## Cs2PdF6 [Fm-3m]
ML-hybrid DFT (HSE06) results
high-frequency relative permittivity: 2.23

## Zn₂La₈Ge [C2/m]
ML-DFT (r2SCAN) results
bulk resistivity at room temperature: 190 micro-ohm cm

## CaSb₆Ga₆ [Immm]
ML-DFT (r2SCAN) results
bare plasma frequency ω_pl: 2.76 eV

## TiO₄S [I4̄]
ML-DFT (r2SCAN) results
remark: without LO-TO splitting
top zone-centre optical mode: 1080 cm^-1

## CuPt₄Sb₃ [Cmcm], (130) facet
ML-DFT (PBEsol) results
work function Φ: 4.73 eV

## Ti₂AlN(0001)/Sc₂O₂S(0001) stack
ML-r2SCAN+rVV10 with HSE06 band edges results
remark: this method failed a lab check
Schottky barrier Φ_n: 0.47 eV

## yttrium orthoscandate [Pnma], Y–Sc antisite pair, charge: 0
ML-DFT (r2SCAN) results
formation energy of a pair of neighbouring anti-site defects: 1.47 eV

## AlHg₂RbTe₄ [R3̄m]
ML-DFT (r2SCAN) results
CBM effective mass: 0.250 m_0